rhombohedral CaSc₂Te₄(101̄4) in R3̄m; ML-r²SCAN+rVV10; valence band maximum below the vacuum level: 5.16 eV
orthorhombic V₁₂Au₃Ge in Pmmm; ML-r2SCAN; formation energy from the elements: -0.18 eV per atom
monoclinic Cu₂CdSiSeS₃ in Cm, arsenic atom occupying a silicon lattice site; ML-r²SCAN with HSE06 band edges (remark: further charges may be stable); donor level (+/0) above Ev: 1.31 eV
Ba in P63/mmc, dilute Mn solute; ML-r2SCAN; enthalpy of dissolution of the solute from its elemental form: 0.94 eV
triclinic Ti₇V(CO₃)₁₆ in P1̄; ML-r²SCAN+U; hole effective mass: 21.8 m0
rhombohedral NaTmS₂(0001)/α-SrUO₄(011̄2) heterostructure, lattice match 2; ML-r²SCAN+rVV10 with HSE06 band edges (remark: 4f levels left out); valence band offset Ev(film) − Ev(substrate): 2.46 eV
Ni2B2O5 in P-1, (10-2) surface; ML-r2SCAN; valence band maximum below the vacuum level: 5.81 eV
triclinic C₈H₁₅ClN₄O₃ in P1̄; ML-r²SCAN+rVV10; formation energy from the elements: -0.36 eV per atom
tetragonal NaHoF₄ in I4/mcm; ML-r²SCAN+U, with HSE06's ε∞; static dielectric constant κ: 8.1
InGaAs (In content 43.75%)/In₀.₆₂₅Ga₀.₃₇₅As₀.₅P₀.₅ interface, strained to AlAs₀.₂₅Sb₀.₇₅ (001); ML-HSE06 + SOC (remark: this method failed a lab check); conduction band offset Ec(second layer) − Ec(first layer): 0.19 eV
tetragonal AuCuHgSiS₄(101) in I4̄; ML-r²SCAN+rVV10; surface energy γ: 0.44 J/m2
TiCr2 on H-terminated diamond(111); ML-r²SCAN with HSE06 band edges (remark: this method failed a lab check); Schottky barrier Φn: 4.24 eV